Output of a DFT surrogate (not calculations)

| Crystal | Space group | System | Method | Remark | Result |
|---|---|---|---|---|---|
| Cr2O8RbTl | P-1, no. 2 | - | ML-r2SCAN+U shifted to the HSE06 gap | - | Δn at 589 nm 0.082 |
| AsFKLaO4 | P-1, no. 2 | - | ML-r2SCAN | - | elastic modulus c44 26.8 GPa |
| VF5 | Pmc21 | - | ML-r2SCAN+rVV10 shifted to the HSE06 gap | - | η_max of an ideal 0.5 μm thick solar cell (direct transitions only) 0.0 % |
| MgPdPt | Pm, no. 6 | - | ML-r2SCAN | - | incompressibility K 152 GPa |
| Ca2NaNb5O15 | P4bm, no. 100 | - | ML-r2SCAN shifted to the HSE06 gap | - | predicted onset–gap separation (E_onset − E_gap) 0.705 eV |
| C17H14ZnCl2O4 | P-1, no. 2 | - | ML-r2SCAN+rVV10 | - | speed of sound (longitudinal) 3.31 km s⁻¹ |
| Ti-terminated Ti2AlN(0001) (211 MAX structure)/Au(001) interface | - | - | ML-r2SCAN+rVV10 | this method failed a lab check | work of adhesion (limited to the metal's work of cohesion) 2.75 J/m² |
| F7PaPb | P2_1/m, no. 11 | - | ML-r2SCAN+SOC | - | k-linear spin-splitting coefficient of the valence band 0.0000 eV Å |
| As2CaMn2 | R-3m, no. 166 | temperature: 300 K | ML-r2SCAN+rVV10 | - | median phonon group velocity (heat-carrying modes) 2.41 km s⁻¹ |
| Pb2SbSc2Tl2W | Pm, no. 6 | - | ML-r2SCAN+rVV10 | - | volume per atom 25.3 Å3/atom |
| F8GeTi | R-3, no. 148 | - | ML-r2SCAN | - | volume per atom 12.5 Å3/atom |
| Cl2Ni2O | Cmc2_1, no. 36 | - | ML-r2SCAN | - | largest gap in the phonon spectrum 79 cm^-1 |
| Zn3BeSe4 | P-43m | Se on Zn's site | ML-r2SCAN+rVV10 with HSE06 band edges | further charges may be stable | trap depth Ec − Et (0/-) 1.06 eV |
| Co4NbSc3 | I4/mmm, no. 139 | - | ML-r2SCAN | - | lowest unscreened intraband plasma energy over electric-field directions 3.58 eV |
| BPt4Ta4Th4 | P4mm, no. 99 | - | ML-r2SCAN | - | density 14.9 g cm⁻³ |
| KSbSr | P4/nmm, no. 129 | - | ML-r2SCAN+rVV10 shifted to the HSE06 gap | - | threshold energy for direct absorption of 10 per micrometer 2.47 eV |
| CaMnBeAs2 | P3m1 | - | ML-r2SCAN | - | magnetization M 0.000 μ_B/atom |
| Rh5W2 | Pmna, no. 53 | - | ML-r2SCAN | - | plasmonic figure of merit −ε′/ε″ at 633 nm 0.00 |
| Si2Ni2Zn | I4/mmm | - | ML-r2SCAN | - | maximum magnetic moment on an individual atom 0.232 Bohr magnetons |
| Ca3La2Ni4Sc | P-4m2, no. 115 | - | ML-r2SCAN | - | reflectance (λ = 550 nm) 53.4 % |
| B4MgRu6Sm | P4/nmm, no. 129 | - | ML-r2SCAN | - | imaginary part of the interband dielectric function at 5 eV 9.1 |
| Ce3GaN | P-3m1, no. 164 | - | ML-r2SCAN | - | degree of spin polarization of the current -37 % |
| CdSn2Cl6 | C2/m | - | ML-r2SCAN+rVV10 | - | specific isochoric heat capacity cv at T = 298 K 0.382 kJ/(kg K) |
| RhSi(110) (FeSi structure)/Cu(111) interface | - | - | ML-r2SCAN+rVV10 | this method failed a lab check | work of adhesion (limited to the metal's work of cohesion) 2.95 J/m² |